# A fitted model's guesses (not first-principles results)

Q: What does ML-r²SCAN+rVV10 with HSE06 band edges give for Cu(111)/Na3P(0001) (remark: this method failed a lab check)?
A: The electron Schottky barrier is 0.00 eV.

Q: What does ML-r²SCAN+rVV10 with HSE06 band edges give for LaMg3(100)/CaO2(001) (remark: this method failed a lab check)?
A: The electron Schottky barrier is 1.80 eV.

Task: estimate the ML-r²SCAN+rVV10 with HSE06 band edges result for NbPd3(112)/LiOH(001) (remark: this method failed a lab check).
Answer: electron Schottky barrier 1.64 eV

Q: What does ML-r²SCAN+rVV10 with HSE06 band edges give for ThNi2(10-11)/NaF(100) (remark: this method failed a lab check)?
A: The electron Schottky barrier is 2.03 eV.

Q: What does ML-r²SCAN+rVV10 with HSE06 band edges give for NiAl(110)/Pb2O3(10-1) (remark: this method failed a lab check)?
A: The electron Schottky barrier is 0.34 eV.

Task: estimate the ML-r²SCAN+rVV10 with HSE06 band edges result for Pb(110)/cubic CsPbBr3(100) (remark: this method failed a lab check).
Answer: electron Schottky barrier 0.15 eV

Task: estimate the ML-r²SCAN+rVV10 with HSE06 band edges result for CuAu(101)/Sc2O3(110) (remark: this method failed a lab check).
Answer: electron Schottky barrier 2.49 eV

Q: What does ML-r²SCAN+rVV10 with HSE06 band edges give for Fm-3m Co2FeAl(110) on Pnma ScAlO3(100) (remark: this method failed a lab check)?
A: The electron Schottky barrier is 2.49 eV.